Within ML-HSE06, tetragonal thallium gadolinium selenide TlGdSe₄ [P4/nbm] is found to have an ion-clamped dielectric constant of 8.6.
cubic cesium nickel iodide CsNiI₃ [Pm3̄m] was studied in ML-HSE06, where its ion-clamped dielectric constant equals 4.98.
cubic lanthanum protactinium oxide LaPaO₄ [Fd3̄m] was studied in ML-HSE06, where its ion-clamped dielectric constant equals 4.52.
monoclinic TlLa(CO₃)₂ [C2/c] was studied in ML-PBEsol+U, where its ion-clamped dielectric constant equals 3.45.